A fitted model's guesses for materials that may not exist (not simulated directly)

Formula; Space group; System; Functional; Remark; Trap level E_t − E_v (0/-1) [eV]
C15H6CuN7S; #31; F_S defect; ML-r2SCAN+rVV10 with HSE06 band edges; further charges may be stable; 1.11